Surrogate-model predictions for real and hypothetical materials (not simulated directly)

compound & functional & remark & formation energy [eV/atom] \\
\hline
Si$_{0.53}$Ti$_{0.47}$O$_{2}$ glass & ML-DFT-r2SCAN & a learned potential made the glass & -2.94 \\
amorphous Ge38Sb7S38Te17 & ML-r2SCAN+D3 & a learned potential made the glass & -0.12 \\
As$_{26}$Se$_{29}$Te$_{45}$ glass & ML-r2SCAN+D3 & a learned potential made the glass & 0.07 \\
Ge$_{0.72}$Ta$_{0.28}$O$_{2.14}$ glass & ML-DFT-r2SCAN & a learned potential made the glass & -2.36 \\
As$_{17}$Ge$_{16}$S$_{48}$Se$_{19}$ glass & ML-r2SCAN+D3 & a learned potential made the glass & -0.14 \\
Ge$_{0.62}$Sc$_{0.38}$O$_{1.81}$ glass & ML-DFT-r2SCAN & a learned potential made the glass & -2.60 \\
S$_{37}$Si$_{63}$ glass & ML-r2SCAN+D3 & a learned potential made the glass & -0.36 \\
As$_{37}$Te$_{63}$ glass & ML-r2SCAN+D3 & a learned potential made the glass & 0.12 \\